Predictions of a model fitted to DFT for materials that may not exist (not calculations):

- Fe15Al3NbLa3Ge2B9 (P-62m): ML-r²SCAN Debye temperature 515 K
- interface of Al0.375Ga0.625As0.75P0.25 with AlAs on AlP(001): ML-HSE06 with spin–orbit coupling estimated E_g(Al0.375Ga0.625As0.75P0.25) 1.7 eV